Calculated results with some random noise added

With approximate HSE06, we obtain for C on O's site next to Ta on Zr's site in monoclinic ZrO2 (remark: the host may rearrange around C_O(+4)) a binding energy of the pair in charge state +5 of -0.16 eV.
Calculations on the first-neighbour pair formed by a single Mg atom replacing Zn and F at an interstitial site in InGaZnO4 (space group P2/m) (an ordered alloy) with approximate HSE06 (remark: Mg_Zn–F_i can rearrange into a lower defect; F_i can rearrange into a lower defect) yield a binding energy (positive if they attract) (Mg_Zn(0) + F_i(0) → Mg_Zn–F_i(0)) of 0.06 eV.
Calculations on the nearest-neighbour configuration of an interstitial H atom and a single Be atom replacing C in C (space group Fd-3m) with approximate HSE06 (remark: at or just beyond a band edge in HSE06) yield a location of ε(+1/0) above the valence band edge of -0.52 eV.
Calculations on the Al_Si-N_O complex in α-quartz SiO2 with approximate HSE06 yield a charge transition level (0/-1) below the conduction band minimum of 4.72 eV.
With approximate HSE06, we obtain for a B atom occupying a Si site beside an As_Si substitution in SiGe, ordered as zinc blende (the real alloy is random) (remark: As_Si–B_Si(0) can rearrange into a lower defect; B_Si(-1) can rearrange into a lower defect) a fixed-charge binding energy (q = 0) of 0.24 eV.
With approximate r2SCAN, we obtain for Br atom at an interstitial site [+1] in HfZrO4 (space group Pc) (ordered ferroelectric) a long-range migration barrier (along [0 0 1]) of 1.09 eV.
Calculations on Sn_int in the 0 charge state in Al2O3 (θ-phase) with approximate HSE06 yield a kinetic barrier to long-range diffusion (along [0 1 0]) of 0.33 eV.
Calculations on vacancy-mediated Ga_Si (V_Si partner) in the -2 charge state in 4H-SiC (unpaired electrons: 3) with approximate r2SCAN (remark: The lowest form has the vacancy as far from the guest as the definition allows, so they may repel, and be kept together only by the definition; At the lowest form or the saddle a carrier is only weakly bound, and spreads over much of the supercell; If the spin changes on the way, to 1 unpaired electrons, the barrier in r2SCAN could be as low as 3.64 eV; If the spin changes on the way, to 1 unpaired electrons, the barrier in HSE06 could be as low as 3.52 eV) yield a kinetic barrier to long-range diffusion (within the (0 0 1) plane) of 3.59 eV.
With approximate HSE06, we obtain for the interstitial Sn atom carrying total charge 0 in La2O3 (hexagonal) a hopping barrier for long-range diffusion (within the (0 0 1) plane) of 0.95 eV.
With approximate HSE06, we obtain for the first-neighbour pair formed by a single Ge atom replacing Al and Ge substituting for Al in wurtzite AlN a binding energy (positive if they attract) (between neutral defects) of 1.62 eV.
With approximate HSE06, we obtain for the 0 state of C atom at an interstitial site in β-Ga2O3 a migration barrier (along [0 1 0]) of 1.55 eV.
With approximate HSE06, we obtain for the F_O substitutional defect as a nearest neighbour of a single La atom replacing Hf in monoclinic HfO2 a binding energy, neutral complex from neutral partners of 5.26 eV.
With approximate HSE06, we obtain for O substituting for F paired with Y substituting for Ca in CaF2 (space group Fm-3m) (remark: the host may rearrange around O_F–Y_Ca(+2)) an energy of the +2/+1 transition above the valence band top of 2.21 eV.
With approximate HSE06, we obtain for interstitial In [+1] in MgO (space group Fm-3m) (rock-salt) a rate-limiting migration barrier (in all three dimensions) of 1.32 eV.
With approximate HSE06, we obtain for one Cl atom in place of a host Te atom in the first coordination shell of an extra H atom between lattice sites in zinc-blende CdTe (space group F-43m) a binding energy in the neutral charge state of 1.6 eV.
With approximate HSE06, we obtain for a single F atom replacing O adjacent to F occupying one O site in rutile GeO2 a binding energy at E_F = mid-gap of -0.07 eV.